Values estimated by a neural network for possibly hypothetical materials (not simulated directly):

zinc (0001) contact to 1L tin disulfide; ML-r2SCAN+rVV10; ideal work of separation (unrelaxed) 0.52 J/m^2
tungsten disilicide (110) contact to 1L molybdenum ditelluride; ML-r2SCAN+rVV10; ideal work of separation (unrelaxed) 0.99 J/m^2